ML estimates for possibly hypothetical materials (not first-principles results):

Calculations on Mg$_{4}$SnSbIr$_{4}$ (P$\bar{6}$2m, hexagonal) with ML-PBEsol yield a predicted band gap E$_{g}$ of 0.00 eV.
Calculations on the (011) Ho$_{2}$NiN$_{4}$ surface (Ibam, orthorhombic) with ML-r²SCAN yield a vacuum work function of 4.04 eV.
With ML-r2SCAN+rVV10, we obtain for C$_{14}$H$_{10}$O$_{6}$S (P2$_{1}$/m, monoclinic) a CBM effective mass of 5.4 m_e.
With ML-r2SCAN+rVV10 with HSE06 band edges, we obtain for the tetragonal BAsO$_{4}$(100)/cubic BP(110) interface a VBO (BAsO$_{4}$ relative to BP) of -4.20 eV.